Estimates from a network trained on simulations for materials that may not exist (not first-principles results).

- Ta3Ag8 in C2/m: ML-r2SCAN real permittivity ε′ at 633 nm -8.3
- Mg2Zn3Sb in R-3m: ML-r2SCAN real permittivity ε′ at 633 nm -15.7
- MoFe3Pt4 in I4/m: ML-r2SCAN real permittivity ε′ at 633 nm 0.5
- Ca2Rh4PdBi3 in P-4m2: ML-r2SCAN real permittivity ε′ at 633 nm -3.4
- SrZn3In2 in C2/m: ML-r2SCAN real permittivity ε′ at 633 nm -7.8
- Hf5HgSb3 in P6_3/mcm: ML-r2SCAN real permittivity ε′ at 633 nm -0.5
- LaMg2Hf in Pnma: ML-r2SCAN real permittivity ε′ at 633 nm -7.4
- YScZn6Co in P-3m1: ML-r2SCAN real permittivity ε′ at 633 nm -5.3
- Sc6Fe2Hg in Immm: ML-r2SCAN real permittivity ε′ at 633 nm -1.5
- Rh6CoIrPd2 in R3: ML-r2SCAN real permittivity ε′ at 633 nm -29.3
- GdLi3 in R-3m: ML-r2SCAN real permittivity ε′ at 633 nm -8.4
- CaLa2MgCu5Pd in C2: ML-r2SCAN real permittivity ε′ at 633 nm -7.1
- Ca3PaFe2Ge7W2 in Cmmm: ML-r2SCAN real permittivity ε′ at 633 nm 4.8
- Sr2YScSe4 in P2/m: ML-r²SCAN+rVV10 real permittivity ε′ at 633 nm 0.7
- Ca5Au2Zn in I4/mcm: ML-r2SCAN real permittivity ε′ at 633 nm -11.3
- Y3Si7Mg2 in R-3m: ML-r2SCAN real permittivity ε′ at 633 nm -6.1
- La4Pd3 in R-3m: ML-r2SCAN real permittivity ε′ at 633 nm -3.9
- La3Ag2Au4 in C2/m: ML-r2SCAN real permittivity ε′ at 633 nm -9.8
- La2SrIn in P4/mmm: ML-r2SCAN real permittivity ε′ at 633 nm -6.6
- Sr2Ir2Ga in C2/c: ML-r2SCAN real permittivity ε′ at 633 nm 4.2
- Rb2UTe3O12 in R-3m: ML-r²SCAN+U real permittivity ε′ at 633 nm 2.4
- CaIr2Al9 in P6/mmm: ML-r2SCAN real permittivity ε′ at 633 nm 16.2
- Y6BiAs3P2 in C2/m: ML-r²SCAN+rVV10 real permittivity ε′ at 633 nm 8.4
- CaCuPtNb2 in I-4m2: ML-r2SCAN real permittivity ε′ at 633 nm 2.3
- Sr2BiO3 in Immm: ML-r2SCAN real permittivity ε′ at 633 nm 2.7
- CuOsRh in Fmmm: ML-r2SCAN real permittivity ε′ at 633 nm -16.8
- PdCu2 in C2/m: ML-r2SCAN real permittivity ε′ at 633 nm -9.8
- BaNaCaFeO6 in F-43m: ML-r²SCAN+U real permittivity ε′ at 633 nm 4.3
- SrIr4Si2 in P42/mnm: ML-r2SCAN real permittivity ε′ at 633 nm 10.6
- Y8NSe3Si3 in P6_3/m: ML-r2SCAN real permittivity ε′ at 633 nm 4.8
- Ca8MgIn2Au10 in P-1: ML-r2SCAN real permittivity ε′ at 633 nm -9.8
- La2Ni3Sn5 in Ibam: ML-r2SCAN real permittivity ε′ at 633 nm 1.1